Estimates, from a fitted model

# ML-estimated bulk modulus [GPa]; ML-estimated thermal conductivity κ [W/(m K)]; ML-estimated linear thermal expansion coefficient [10⁻⁶/K]; ML-estimated Young's modulus [gigapascals]
Ni1.02O1.95Se0.05: 100, 17.2, 9.3, 137
Nd0.3Ca4.7Ge4: 50.1, 1.46, 16.4, 75
FeCdTe2: 37.1, 2.41, 8.3, 41.2
Nb2Co3O8: 156, 2.32, 9.4, 150
monoclinic NaBi(SiO3)2 (C2/c, No. 15): 67, 1.92, 11.5, 100
CaZrNi: 64, 14.2, 13.8, 61
Sn2W: 127, 14.3, 11.2, 183
HfC0.9N0.1: 248, 31.5, 7.3, 457